Compound & Symmetry & Method & Cohesion energy calculated with SO coupling [eV/atom] \\
\hline
BaIn6Mg2Sn4 & P-6c2 & ML-r²SCAN & 2.51 \\
BiPY2 & R-3m & ML-r²SCAN+rVV10 & 5.04 \\